A neutral O vacancy in BaZn2Sb4O12 (Immm) (O-rich) was studied in ML-r²SCAN, where its defect formation energy equals 2.64 eV.
A neutral missing S atom (v$_{\mathrm{S}}$) in yttrium platinum sulfide Y$_{5}$PtS$_{4}$ (I4/mmm) (S-rich) was studied in ML-r²SCAN, where its defect formation energy equals 4.67 eV.